Approximate values: calculated results with some random noise added.

Checked the approximate r2SCAN metastable charge-state transition level (-2/-1) referenced to the VBM for the scandium–aluminum complex (Sc$_{\mathrm{Hf}}$–Al$_{\mathrm{Hf}}$) in hafnium zirconate (HfZrO$_4$) (Pc, no. 7, long-range-ordered alloy) and got about 0.40 eV.
Turning to the 2D heterostructure WTeSe/MoSe$_2$ (remark: this method failed a lab check: barrier for holes), the approximate r²SCAN+rVV10 with HSE06 band edges valence band lineup (MoSe$_2$ measured from WTeSe) amounts to about -0.40 eV.
The value we adopt for the approximate r2SCAN binding energy (Te$_{\mathrm{As}}^{+1}$ + V$_{\mathrm{Al}}^{0}$ -> (Te$_{\mathrm{As}}$–V$_{\mathrm{Al}}$)$^{+1}$, energy cost of separating the pair) of Te on As's site next to a vacancy of Al in zinc-blende AlAs (F-43m) (remark: v_Al can rearrange into a lower defect) is 0.6 eV.
The entry for the hydrogen–magnesium complex (H$_{\mathrm{i}}$–Mg$_{\mathrm{Hf}}$) in monoclinic hafnium(IV) oxide (remark: the host may rearrange around Mg_Hf–H_i(+1)) records the approximate HSE06 charge-state transition level (-1/+1) under the CBM as 4.79 eV.
For a substitutional Be impurity (Ge or Si site) at the Si$_{0.5}$Ge$_{0.5}$-on-Si(110) interface (1.19×10¹⁴/cm²) (remark: the alloy is an ordered stand-in), approximate HSE06 gives the bulk-to-interface segregation energy ΔE$_{seg}$ (Si$_{0.5}$Ge$_{0.5}$ bulk reference) as about 0.1 eV.
The approximate r2SCAN prediction for the grain boundary segregation free energy of Ag with I in solid solution (850 K) is -0.6 eV.
Turning to Sn in place of Ge or Si at the interface of Si0.5Ge0.5 on Si(110) (1.19×10¹⁴ per cm²) (remark: the alloy is an ordered stand-in), the approximate HSE06 segregation energy relative to bulk silicon amounts to 0.03 eV.
The valence band lineup (BiClTe measured from Mg(OH)$_2$) for the 2D heterostructure Mg(OH)$_2$/BiClTe (remark: this method failed a lab check: barrier for holes), according to approximate r²SCAN+rVV10 with HSE06 band edges, is 0.0 eV.
What does approximate HSE06 give for the binding energy (neutral defects, energy cost of separating the pair) of the oxygen–yttrium complex (O$_{\mathrm{i}}$–Y$_{\mathrm{La}}$) in A-lanthanum sesquioxide? 0.33 eV.
If you need the binding energy (C$_{\mathrm{O}}^{+3}$ + C$_{\mathrm{O}}^{+3}$ -> (C$_{\mathrm{O}}$–C$_{\mathrm{O}}$)$^{+6}$, energy cost of separating the pair) for the carbon–carbon complex (C$_{\mathrm{O}}$–C$_{\mathrm{O}}$) in monoclinic zirconium(IV) oxide (P2$_1$/c, no. 14) (remark: C_O–C_O(+6) may not be converged; a level of C_O–C_O may be missing), approximate r2SCAN gives 1.9 eV.
Here the binding energy (Fermi energy at the valence band edge, energy cost of separating the pair) for the germanium–cadmium complex (Ge$_{\mathrm{Ga}}$–Cd$_{\mathrm{Ga}}$) in wurtzite gallium mononitride (P6$_3$mc, no. 186) is given by approximate HSE06 as about 0.28 eV.
Method: approximate dielectric-dependent hybrid+SOC; property: valence band lineup (LaYO$_3$ measured from BaZr$_{0.75}$Hf$_{0.25}$O$_3$); structure: the LaYO$_3$–BaHf$_{0.25}$Zr$_{0.75}$O$_3$ heterointerface, pseudomorphic on LaYO$_3$(001); value: about 0.1 eV.
Modelling the silicon–nitrogen complex (Si$_{\mathrm{Zr}}$–N$_{\mathrm{O}}$) in monoclinic zirconium(IV) oxide with approximate r2SCAN, one finds that the metastable acceptor ionization energy (-1/0) is 1.55 eV.
The approximate HSE06+SOC conduction band lineup (In$_{0.3125}$Al$_{0.6875}$As$_{0.3125}$P$_{0.6875}$ measured from In$_{0.1875}$Al$_{0.8125}$As$_{0.5}$P$_{0.5}$) for the In$_{0.1875}$Al$_{0.8125}$As$_{0.5}$P$_{0.5}$–In$_{0.3125}$Al$_{0.6875}$As$_{0.3125}$P$_{0.6875}$ heterointerface, pseudomorphic on AlAs$_{0.9375}$Sb$_{0.0625}$(110) is -0.31 eV.
Result for the hydrogen–nitrogen complex (H$_{\mathrm{i}}$–N$_{\mathrm{O}}$) in cubic scandium sesquioxide, approximate PBE0 level, charge-state transition level (-2/0) referenced to the VBM: 5.1 eV.
In the case of Cl migration by the interstitial mechanism in BAs (F-43m, zinc-blende, charge -1), the migration barrier in all three dimensions from approximate HSE06 is about 2.05 eV.
The table lists the approximate r2SCAN minimum energy found with respect to the nearest pair for charge 0 and defect–defect distance 5.68 Å for the bismuth–aluminum complex (Bi$_{\mathrm{Ge}}$–Al$_{\mathrm{Ge}}$) in diamond-cubic germanium (Fd$\bar{3}$m, no. 227) as about 0.30 eV.
Our approximate r2SCAN estimate of the migration energy barrier E$_m$ parallel to the (0 0 1) plane for chromium interstitial migration in hexagonal boron nitride (q=+1, unpaired electrons: 5) is 0.40 eV.
